Estimates, from a fitted model

ML-estimated thermal conductivity [W/(cm K)]
Cu3NbS3.51Se0.49: 0.0284
Sr4PdO6: 0.0215
Mo5Si1.8P1.2: 0.137
TaMnSn: 0.071
GdDy2AlZnO7: 0.0212
Ca3.27Ho0.73Bi3: 0.0115
Cd0.94Zn0.06Te: 0.0308
CdTe0.7Se0.3: 0.0256